Predictions of a model fitted to DFT for materials that may not exist (not simulated directly)

We ran ML-r2SCAN meta-GGA on ZrS (zirconium sulfide) [P6_3/mmc] and found that its bulk modulus K is 146 GPa. When LaTiSi (lanthanum titanium silicide) [P4/nmm] is calculated with ML-r2SCAN meta-GGA, the bulk modulus K is 67 GPa. When Ti16Sn3IrO40 (titanium tin iridium oxide) [P1] is calculated with ML-r2SCAN meta-GGA, the bulk modulus K is 205 GPa. We ran ML-r2SCAN+rVV10 on ZrZn4SiRh2S11 [P3m1] and found that its bulk modulus K is 64 GPa. When ordered LiGa0.5Al0.5Si [I4_1/amd] is calculated with ML-r2SCAN meta-GGA, the bulk modulus K is 63 GPa. When CaGaC (calcium gallium carbide) [P6_3/mmc] is calculated with ML-r2SCAN+rVV10, the bulk modulus K is 85 GPa. We ran ML-r2SCAN meta-GGA on CCaNNb [P6_3mc] and found that its bulk modulus K is 169 GPa. We ran ML-r2SCAN+rVV10 on GeMn2NY [Cmcm] and found that its bulk modulus K is 107 GPa.